ML-r2SCAN+rVV10 gives C$_{12}$H$_{10}$O$_{12}$Ge$_{3}$ (C2/c) an atomization energy per atom with SOC of 5.07 eV atom⁻¹.
ML-DFT-r2SCAN gives NiV$_{2}$B$_{2}$ (Cmmm) an atomization energy per atom with SOC of 5.92 eV atom⁻¹.
ML-r2SCAN+rVV10 gives AuCl$_{3}$ (P2$_{1}$/c) an atomization energy per atom with SOC of 2.38 eV atom⁻¹.
ML-r2SCAN+rVV10 predicts that Cs3AcSc2Te6 (C2/m) has an atomization energy per atom with SOC of 3.88 eV atom⁻¹.
ML-DFT-r2SCAN predicts that Ag3Zn8Cu3 (C2/m) has an atomization energy per atom with SOC of 2.34 eV atom⁻¹.
ML-r2SCAN+rVV10 predicts that Ca$_{5}$Ba$_{2}$S$_{3}$As$_{2}$ (I4/mmm) has an atomization energy per atom with SOC of 4.32 eV atom⁻¹.
ML-DFT-r2SCAN predicts that Ga$_{2}$AuSr (Cmcm) has an atomization energy per atom with SOC of 3.32 eV atom⁻¹.
ML-DFT-r2SCAN gives Al$_{2}$GaPtBa$_{2}$ (P4mm) an atomization energy per atom with SOC of 3.84 eV atom⁻¹.
ML-DFT-r2SCAN predicts that ZnZr$_{4}$MgSr$_{16}$ (P4/nmm) has an atomization energy per atom with SOC of 2.40 eV atom⁻¹.
ML-DFT-r2SCAN gives RuPdPt2 (R-3m) an atomization energy per atom with SOC of 5.15 eV atom⁻¹.
ML-r2SCAN+rVV10 gives SnHBr$_{3}$ (Cmc2$_{1}$) an atomization energy per atom with SOC of 2.47 eV atom⁻¹.
ML-DFT-r2SCAN predicts that ScY$_{3}$S$_{6}$ (P2$_{1}$/m) has an atomization energy per atom with SOC of 5.69 eV atom⁻¹.
ML-DFT-r2SCAN gives Rb3AcBi2O6 (P-3m1) an atomization energy per atom with SOC of 4.08 eV atom⁻¹.
ML-r2SCAN+rVV10 gives K$_{3}$SbSe$_{3}$S (R3c) an atomization energy per atom with SOC of 3.09 eV atom⁻¹.
ML-DFT-r2SCAN predicts that HgBF$_{4}$ (P2$_{1}$/c) has an atomization energy per atom with SOC of 4.16 eV atom⁻¹.
ML-DFT-r2SCAN gives FrCs6SbO6 (R-3m) an atomization energy per atom with SOC of 3.18 eV atom⁻¹.
ML-DFT-r2SCAN predicts that CaPd4In3 (Imm2) has an atomization energy per atom with SOC of 3.79 eV atom⁻¹.
ML-DFT-r2SCAN gives Bi$_{3}$Mg$_{6}$As (Ia-3) an atomization energy per atom with SOC of 2.23 eV atom⁻¹.
ML-DFT-r2SCAN predicts that InAg$_{7}$P$_{16}$Pt$_{35}$ (Imm2) has an atomization energy per atom with SOC of 4.77 eV atom⁻¹.
ML-DFT-r2SCAN predicts that Au$_{2}$PdF$_{8}$ (P2$_{1}$/c) has an atomization energy per atom with SOC of 2.90 eV atom⁻¹.
ML-DFT-r2SCAN gives Hf$_{2}$P$_{2}$O$_{12}$Se (Cc) an atomization energy per atom with SOC of 5.75 eV atom⁻¹.
ML-DFT-r2SCAN gives Ge3AuN (Pm-3m) an atomization energy per atom with SOC of 3.76 eV atom⁻¹.
ML-DFT-r2SCAN predicts that MoZr$_{2}$O$_{7}$ (P-4) has an atomization energy per atom with SOC of 6.70 eV atom⁻¹.
ML-DFT-r2SCAN gives LiAg6Cd (C2/m) an atomization energy per atom with SOC of 2.62 eV atom⁻¹.